Surrogate-model predictions

According to ML-HSE06, the Ag_Zr-C_O complex in HfZrO4 (Pc) (an ordered alloy) has a Fermi-level-dependent binding energy at mid-gap of 3.71 eV.

At the estimated HSE06 level, B at a Ga site next to a Mn_i interstitial in wurtzite GaN shows a binding energy associated with B_Ga(0) + Mn_i(+2) → B_Ga–Mn_i(+2) of 1.23 eV.